None of the values below was calculated or measured; each is a machine-learned estimate of what the named method would yield. Some random noise has been added.

For Be on the Ge sublattice at the boundary between Ge (100) and a film of Ni3Ge (Cu3Au type) (remark: an idealized interface), the bulk-to-interface segregation energy at the estimated r²SCAN level of theory is -0.9 eV.
The estimated r²SCAN value of the best-site segregation energy for an extra Li atom between lattice sites at the junction of Pt (fcc) and Ge (111) (remark: an idealized interface) is about -1.0 eV.
Estimated HSE predicts the binding energy of the complex (positive if bound) for neutral defects for F on O's site next to Nb on Ti's site in rutile TiO2 (P42/mnm) to be 0.7 eV.
For a single C interstitial attached to the vacancy-centred Zn4V cluster in diamond cubic Si, the estimated HSE interstitial trapping energy (energy before capture minus energy after, neutral charge states throughout) is 4.05 eV.
